Compound; Functional; Remark; Hole Schottky barrier [eV]
ZrNi3 on β-Ga2O3(-201); ML-r2SCAN with HSE06 band edges; this method failed a lab check; 4.34
La5Si3/GaN(0001) contact; ML-r2SCAN with HSE06 band edges; this method failed a lab check; 2.75
Ca5Sb3/ZnO(000-1) contact; ML-r2SCAN with HSE06 band edges; this method failed a lab check; 2.45
ScSb on AlN(000-1); ML-r2SCAN with HSE06 band edges; this method failed a lab check; 3.62